Within ML-r2SCAN+rVV10, rock salt-type LiCl(110) covered by Ag(111) (remark: this method failed a lab check) is found to have a work of separation of 0.45 J/m².
The (0001) surface of CdZnP2S6 (space group P-31c) was studied in ML-r2SCAN+rVV10, where its ionization potential equals 6.52 eV.
MoRh4Pt7 (space group P-1) was studied in ML-r2SCAN, where its plasma frequency equals 4.30 eV.
MoRuAl (space group No. 194) was studied in ML-HSE06, where its predicted band gap equals 0.00 eV.
Within ML-r2SCAN+rVV10 with HSE06 band edges, a TiN(100) (Fm3̄m)/BaSiO₃(001) (P2₁2₁2₁) stack (remark: this method failed a lab check) is found to have an electron barrier of 1.02 eV.
amorphous SiO2/HfO2 with an oxide layer of 75% Nb and 25% Tc was studied in ML-r2SCAN (remark: a learned potential made the glass; this method failed a lab check; the HfO2 is largely crystalline), where its threshold shift equals -0.294 V.
A F atom occupying a Se lattice site (F_Se) in GaSeCl (space group No. 58) was studied in ML-r2SCAN+rVV10 with HSE06 band edges (remark: further charges may be stable), where its transition level above valence band (0/-1) equals 2.15 eV.
A (112)-oriented surface of SrPd₂Ga₂ (space group No. 129) was studied in ML-r2SCAN, where its surface energy equals 0.93 J/m².
Ba₂IClF₂ (space group No. 1) was studied in ML-r2SCAN+rVV10, where its hole mass equals 2.67 m_e.
Within ML-r2SCAN, Co₂CuS (space group No. 164) is found to have an energy of formation of -0.07 eV per atom.
La4TcPd (space group F-43m) was studied in ML-r2SCAN, where its shear modulus equals 13.1 GPa.
amorphous Ge36In22S31Te11 was studied in ML-r2SCAN+rVV10 (remark: a learned potential made the glass), where its density equals 4.91 g/cm³.
Within ML-r2SCAN with HSE06's shift, amorphous Ge26P5S32Te37 (remark: a learned potential made the glass; this method failed a lab check) is found to have a predicted Tauc gap of 0.88 eV.
Nb₄Sn₃ (space group No. 220) was studied in ML-r2SCAN, where its bulk modulus equals 141 GPa.
In₂AlO₄ (space group No. 12) was studied in ML-r2SCAN (remark: without LO-TO splitting), where its top optical phonon equals 716 cm⁻¹.
AuSb₂O₆ (space group No. 14) was studied in ML-r2SCAN, where its predicted band gap equals 0.06 eV.